Estimates, from a fitted model

# ML-estimated band-gap energy [electronvolts]
SrIn1.2Ga0.8Te4 (#140) | 1.12
Nd6Mn6Ga2Te3O15 | 1.73
EuLi2GeSe4 | 2.21
La3MoO7 | 1.77
Cs2Pr(BrO3)5 | 4.95
Er2HfS5 | 1.44
O0.4S0.6 | 3.04
Ag6PS5F | 2.02
NaV0.92P0.08H2I2O9 | 2.85
Tl1.96Rb0.04S | 1.15
Ti0.43Mo0.57S2 | 0.71
YbTl2InSe4 | 1.24
Ca0.97Sr0.03GeO3 | 4.56
Cd0.05In0.95Te0.06As0.94 | 0.56
Tl2FeSb2Se4S | 0.83
Li3NdP2 | 1.19
Rb3Bi2Cl9 | 3.02
Cs5MnSiSe12F8 | 1.74
Na0.66Ag0.34Ga5S8 | 2.94
Pb0.91Fe0.09Se | 0.39
Nd2CdIrO6 | 0.77
Ge0.2Si0.8O2 | 7.33
CuB4Te7 | 1.22
Sn0.21Ge0.79Se | 1.00
Ho2Se3 | 2.01
S3SbZn | 2.00
Mg2BiVO6 | 2.94
Rb3In2I9 | 2.41
ErNi0.96Sb0.9As0.1 | 0.17
CsSnCl0.5Br2.5 | 1.94
KCl0.8Br0.2 (#225) | 7.79
SnPbSe3 | 0.66